Within ML-DFT (r2SCAN), Sr2Ni3CuP4 (P-4m2) is found to have an interband imaginary permittivity ε″ at 3 eV of 6.4.

Within ML-DFT (r2SCAN), Ta2Cr2MoPt7 (R3m) is found to have a reflectivity (550 nm) of 57 %.

Within ML-r2SCAN+rVV10 with HSE06 band edges, cubic CsF(100) grown on hexagonal BN(0001) is found to have a conduction band offset (CsF relative to BN) of 1.6 eV.

Within ML-DFT (r2SCAN), Mg5Ga2Bi (I4/mcm) is found to have an unscreened Drude plasma frequency ħω_p of 4.0 eV.

Within ML-DFT (r2SCAN), SrMnGeN3 (P21/m) is found to have a spin wave (SW) bandwidth W_SW of 122 meV.

Within ML-DFT (r2SCAN), a neutral Sn vacancy in Ge3Sn7 (Im-3m) (Sn-rich) is found to have a formation energy without structural relaxation of 0.9 eV.

EuMg2Cu9 (P63/mmc) was studied in ML-DFT (r2SCAN), where its lowest principal unscreened plasma frequency equals 3.5 eV.

Within ML-DFT (r2SCAN), Hf3Ta4Al12Fe2 (P4/nmm) is found to have an estimated band gap in the presence of spin-orbit coupling of 0.0 eV.

Within ML-r2SCAN with HSE06 band edges, an Au dopant on a Be site (AuBe) in Ag2BeGeS4 (I-4) (at the chemical potential limit most favorable to the defect) (remark: further charges may be stable) is found to have a formation energy at the VBM for charge state +1 of 0.5 eV.

La5NiAl2 (I-4) was studied in ML-r2SCAN+rVV10, where its interband imaginary permittivity ε″ at 1 eV equals 45.

Within ML-DFT (r2SCAN), Ta3Ti7Ga9Sn6Bi6 (C2/m) is found to have an interband imaginary permittivity ε″ at 1 eV of 35.

Within ML-DFT (r2SCAN), Ca6ScGa2Rh3O15 (Fd-3m) is found to have a summed IR intensity ΣI_IR of 18714 km/mol.

Within ML-r2SCAN shifted to the HSE06 gap, SrYAgO3 (P21/m) is found to have a photon energy at which the direct absorption coefficient reaches 10 μm⁻¹ of 4.4 eV.

RhAu15 (P-6m2) was studied in ML-DFT (r2SCAN), where its spin-orbit-corrected cohesive energy E_coh equals 3.7 eV per atom.

Within ML-DFT (r2SCAN), AgSn2 (C2/m) is found to have an average interband ε₂ between 800 and 2500 nm of 61.

Within ML-DFT (r2SCAN), Fe12MoPd4Pt5 (I4/mmm) is found to have a solar absorptance α_s (opaque) of 36 %.

Within ML-r2SCAN with spin–orbit coupling, SrRhTe (P213) is found to have a r²SCAN bandgap including SOC of 0.2 eV.

Zr6CCo5 (C2/m) was studied in ML-DFT (r2SCAN), where its bandwidth of hyperbolic dispersion equals 0.00 eV.

Within ML-DFT (r2SCAN), Sr3PoO6 (P3112) (T = 300 K) is found to have a heat capacity at constant volume (C_v) of 2.1 MJ/(m³ K).

Cs3Mo6O2(PO4)2(P2O7)4 (P-1) was studied in ML-r2SCAN+U, where its longitudinal wave velocity equals 5.1 km/s.

Within ML-r2SCAN+rVV10, Y2Ni2Bi (Immm) is found to have a N(E_F) of 0.68 per eV per atom.

Ti4MoPt (C2/m) was studied in ML-DFT (r2SCAN), where its universal elastic anisotropy (A_U) equals 0.15.

Within ML-hybrid DFT (HSE06), SrCV2O8 (P-3m1) is found to have a linear birefringence of 0.11.

C18H12BrClZn3 (P1) was studied in ML-r2SCAN+rVV10, where its energy difference between the first and second conduction bands equals 0.2 eV.